Estimated by a model fitted to DFT

At the ML-predicted r2SCAN+rVV10 level, cubic ZrW2(100) deposited on cubic Ag(100) shows a work of separation of 3.1 J/m2.
At the ML-predicted r2SCAN+rVV10 level, the MoO2(100)–La(001) interface (remark: this method has passed no lab check, and failed one on pairs that react) shows a work of separation of 2.9 J/m2.
At the ML-predicted r2SCAN+rVV10 level, monoclinic Hf2Te(001) deposited on cubic TmIn3(110) shows a work of separation of 1.2 J/m2.
At the ML-predicted r2SCAN+rVV10 level, hexagonal ThIr5(0001) deposited on hexagonal AlB2(0001) shows a work of separation of 6.5 J/m2.
According to ML-predicted r2SCAN+rVV10, cubic HoTl(100) deposited on cubic NbO(100) has a work of separation of 3.1 J/m2.
At the ML-predicted r2SCAN+rVV10 level, Pnma PtGe(001) on I41/amd GdVO4(110) (remark: this method failed a lab check: work of separation) shows a work of separation of 0.9 J/m2.
According to ML-predicted r2SCAN+rVV10, orthorhombic CaSO4(100) deposited on hexagonal Sc2O2S(0001) has a work of separation of 0.7 J/m2.
According to ML-predicted r2SCAN+rVV10, Fm-3m LaN(100) on R-3m Sr3P2O8(01-12) has a work of separation of 0.8 J/m2.
According to ML-predicted r2SCAN+rVV10, P63/mmc LiO(0001) on P-3m1 BaMg2P2(10-11) has a work of separation of 1 J/m2.
At the ML-predicted r2SCAN+rVV10 level, hexagonal Lu(0001) deposited on tetragonal MgH2(101) (remark: this method failed a lab check: work of separation) shows a work of separation of 1.9 J/m2.
According to ML-predicted r2SCAN+rVV10, Fm-3m VN(100) on R-3m PdCoO2(0001) has a work of separation of 3.2 J/m2.
At the ML-predicted r2SCAN+rVV10 level, Pm-3n V3Sb(110) on Fm-3m BaO(100) (remark: this method failed a lab check: work of separation) shows a work of separation of 1.9 J/m2.
According to ML-predicted r2SCAN+rVV10, trigonal BaMg2As2(10-11) deposited on trigonal CaMg2N2(10-11) has a work of separation of 0.9 J/m2.
At the ML-predicted r2SCAN+rVV10 level, hexagonal Ru7B3(0001) deposited on trigonal SnS2(0001) (remark: this method failed a lab check: work of separation) shows a work of separation of 3 J/m2.
At the ML-predicted r2SCAN+rVV10 level, P6/mmm LaGa2(0001) on R3m InGaZnO4(11-20) (remark: this method failed a lab check: work of separation) shows a work of separation of 2.8 J/m2.
According to ML-predicted r2SCAN+rVV10, cubic Mg2Ge(110) deposited on cubic Bi2Sn2O7(110) has a work of separation of 1.6 J/m2.
According to ML-predicted r2SCAN+rVV10, tetragonal TiGa3(001) deposited on cubic Rh(110) has a work of separation of 4.8 J/m2.
According to ML-predicted r2SCAN+rVV10, cubic InAs(110) deposited on rhombohedral CuCrO2(01-12) has a work of separation of 1 J/m2.
At the ML-predicted r2SCAN+rVV10 level, orthorhombic Cr3C2(100) deposited on cubic ScAl3(100) shows a work of separation of 4 J/m2.
At the ML-predicted r2SCAN+rVV10 level, cubic Al(100) deposited on cubic NiSi2(110) shows a work of separation of 1.8 J/m2.
At the ML-predicted r2SCAN+rVV10 level, W(100) [Im-3m] deposited on tetragonal InGaSb2(001) [zincblende (100)] (remark: this method failed a lab check: work of separation) shows a work of separation of 3.2 J/m2.
At the ML-predicted r2SCAN+rVV10 level, orthorhombic CaAg(010) deposited on cubic YPtSb(110) (remark: this method failed a lab check: work of separation) shows a work of separation of 1.6 J/m2.
According to ML-predicted r2SCAN+rVV10, cubic DyH2(110) deposited on orthorhombic VB(010) has a work of separation of 2.7 J/m2.
At the ML-predicted r2SCAN+rVV10 level, Cmcm Pd3Te2(110) on Cmc21 Rb2S3(100) (remark: this method failed a lab check: work of separation) shows a work of separation of 0.8 J/m2.
At the ML-predicted r2SCAN+rVV10 level, orthorhombic PtGe2(110) deposited on cubic RuAl(111) shows a work of separation of 4.2 J/m2.
At the ML-predicted r2SCAN+rVV10 level, cubic Lu2Ti2O7(110) deposited on tetragonal AlInP2(100) [zincblende (110)] shows a work of separation of 0.9 J/m2.
At the ML-predicted r2SCAN+rVV10 level, the MoSi2(110)–CuPd(110) interface (remark: this method has passed no lab check, and failed one on pairs that react) shows a work of separation of 3.8 J/m2.
According to ML-predicted r2SCAN+rVV10, Zr(0001) on SrMoO4(112) (scheelite structure) (remark: this method failed a lab check: a work of adhesion's change between two substrates) has a work of separation of 2.5 J/m2.
At the ML-predicted r2SCAN+rVV10 level, the Mo2N(100)–Ta(110) interface (remark: this method has passed no lab check, and failed one on pairs that react) shows a work of separation of 4.4 J/m2.
According to ML-predicted r2SCAN+rVV10, cubic HoS(100) deposited on orthorhombic CuSe2(001) has a work of separation of 1.4 J/m2.
According to ML-predicted r2SCAN+rVV10, hexagonal ZnO(0001)B deposited on rhombohedral AgScO2(0001) has a work of separation of 2.2 J/m2.
At the ML-predicted r2SCAN+rVV10 level, hexagonal NbAu2(10-10) deposited on tetragonal RuO2(101) shows a work of separation of 4.8 J/m2.